Surrogate-model predictions for possibly hypothetical materials (not first-principles results)

SrPd9Al2 (P2)
functional: ML-r2SCAN
interband ε2 averaged over 800–2500 nm: 40

PdNiAl4 (Pmma)
functional: ML-r2SCAN
interband ε2 averaged over 800–2500 nm: 29

ZrWCr (I4mm)
functional: ML-r2SCAN
interband ε2 averaged over 800–2500 nm: 41

Ba2VZn2In3Ga5 (P-4m2)
functional: ML-r2SCAN
interband ε2 averaged over 800–2500 nm: 38

Ca2In16GaCu6 (P21/m)
functional: ML-r2SCAN
interband ε2 averaged over 800–2500 nm: 77

ThZn3Si2 (C2/m)
functional: ML-r2SCAN
interband ε2 averaged over 800–2500 nm: 45

Sc2InAl (P4/mmm)
functional: ML-r2SCAN
interband ε2 averaged over 800–2500 nm: 25

LaZrGa2 (P4/mmm)
functional: ML-r2SCAN
interband ε2 averaged over 800–2500 nm: 34

La2Al2Sn (Cmcm)
functional: ML-r2SCAN
interband ε2 averaged over 800–2500 nm: 22

TiPdZn (Imma)
functional: ML-r2SCAN
interband ε2 averaged over 800–2500 nm: 43

YbCdPt (P-62m)
functional: ML-r2SCAN
interband ε2 averaged over 800–2500 nm: 48

TiNiCuGa (F-43m)
functional: ML-r2SCAN
interband ε2 averaged over 800–2500 nm: 31

Y2InGaTe2Se2 (P4/mbm)
functional: ML-r²SCAN+rVV10
interband ε2 averaged over 800–2500 nm: 8

Ca2PtSnN (P4/mmm)
functional: ML-r²SCAN+rVV10
interband ε2 averaged over 800–2500 nm: 22

Ca3In7Al2 (R-3m)
functional: ML-r2SCAN
interband ε2 averaged over 800–2500 nm: 54

Hf3UAs4 (P3m1)
functional: ML-r2SCAN
interband ε2 averaged over 800–2500 nm: 33

VZn2Ag4Pt (Cc)
functional: ML-r2SCAN
interband ε2 averaged over 800–2500 nm: 49

Nb3P2N2 (P-6m2)
functional: ML-r2SCAN
interband ε2 averaged over 800–2500 nm: 18

Ag2Au4Ga (Cmmm)
functional: ML-r2SCAN
interband ε2 averaged over 800–2500 nm: 45

LaHf4Ga12Ag3Pt28 (I-4m2)
functional: ML-r2SCAN
interband ε2 averaged over 800–2500 nm: 37

Y2Mg3In3Pt (C2/m)
functional: ML-r2SCAN
interband ε2 averaged over 800–2500 nm: 38

Al3Au3Ga2 (C2/m)
functional: ML-r2SCAN
interband ε2 averaged over 800–2500 nm: 43

Y6AlSi3Ni3O14 (Amm2)
functional: ML-r2SCAN
interband ε2 averaged over 800–2500 nm: 3

Ti3Si2Cu (P4/mmm)
functional: ML-r2SCAN
interband ε2 averaged over 800–2500 nm: 35